Machine-learning estimates, not calculations

m-HfO2, Sr on Hf's site next to Te on O's site; ML-predicted HSE06; binding energy of the pair in charge state -2 0.74 eV
diamond cubic Si [Fd-3m], interstitial N adjacent to the Au-on-Si substitution; ML-predicted HSE06; binding energy (positive if they attract) (Fermi level at mid-gap) 1.46 eV
θ-Al2O3 [C2/m], nitrogen on the oxygen site complexed with a vanadium interstitial; ML-predicted HSE06 hybrid DFT (remark: shallow levels aren't counted); transition level above valence band (+3/+2) 0.2 eV
cubic GaAs, V_Ga vacancy beside a bromine atom occupying an arsenic site; surrogate HSE06 (remark: shallow levels aren't counted); +1/0 thermodynamic level (from VBM) 0.09 eV